Estimates for ideal, clean interfaces

ZrRu(110) on a ZnO(11-20) substrate | surrogate r²SCAN+rVV10 (remark: this method failed a lab check: work of separation) | ideal work of separation: 2.83 J/m²
CeO2(110) on a CuGaS2(101) substrate | surrogate r²SCAN+rVV10 | ideal work of separation: 0.84 J/m²